formula	space group	functional	result
NpSrNa$_{2}$Cl$_{8}$	P2/m	ML-r2SCAN+rVV10	mean atomic volume 28.2 Å3/atom
GaCu$_{2}$YO$_{4}$	P$\bar{3}$m1	ML-r2SCAN with spin–orbit coupling	valence-band spin splitting 0.00 meV
RhMg$_{11}$La	C2/m	ML-DFT-r2SCAN	second-order elastic constant C$_{13}$ 28 GPa
Pt$_{5}$SrGe$_{3}$	Fmm2	ML-DFT-r2SCAN	reflectance at a wavelength of 450 nm 48.1 %